# Predictions of a model fitted to DFT for materials that may not exist

According to ML-DFT (r2SCAN), Ca6N3HCl2 (P-3m1) has an in-plane (ab) hole effective mass of 7.9 m0.
According to ML-r2SCAN+rVV10 and r2SCAN, Ag$_{6}$NbVS$_{8}$ (P$\bar{4}$m2) has a hole–LO-phonon Fröhlich coupling α$_{h}$ of 0.264.
According to ML-r2SCAN+rVV10 with HSE06 band edges, Co on Mg's site in Mg2Cd3Se5 (I-4m2) (in the growth that favours it most) (remark: further charges may be stable) has an energy of formation for net charge +2 with the electron chemical potential at the VBM of 0.54 eV.
According to ML-DFT (r2SCAN), LiBa$_{8}$Zn$_{7}$As$_{8}$F$_{8}$ (I4/mmm) has an atomic volume of 21.0 Å³ per atom.
According to ML-r2SCAN+rVV10, RhSiS$_{3}$ (C2/m) has a mass density of 3.94 g cm⁻³.
At the ML-DFT (r2SCAN) level, YScZn4Ag16 (Pmmm) shows an imaginary part of the dielectric constant due to interband transitions at 1.5 eV of 17.2.
At the ML-r2SCAN+rVV10 level, ordered In$_{0.5}$Ga$_{2.5}$As$_{2}$ (R3m) shows an rms Fermi velocity ⟨v_F²⟩^(1/2) of 6.73 ×10⁵ m/s.
At the ML-DFT (r2SCAN) level, LiCa3RuO6 (Pm) shows a mass density of 4.03 g cm⁻³.
At the ML-r2SCAN shifted to the HSE06 gap level, CuPdF$_{4}$ (P2$_{1}$/c) shows a predicted energy difference ΔE (absorption onset minus band gap) of 0.116 eV.
According to ML-r2SCAN+rVV10, GeMoW$_{2}$Se$_{2}$N$_{6}$ (P$\bar{1}$) has an atomic volume of 14.6 Å³ per atom.
At the ML-DFT (r2SCAN) level, CaIn3Ga3 (R-3) shows an imaginary part of the dielectric constant due to interband transitions at 1 eV of 78.
According to ML-r2SCAN+U shifted to the HSE06 gap, Sr2UPuO6 (I4/m) has a direct absorption onset at α = 1 μm⁻¹ of 2.33 eV.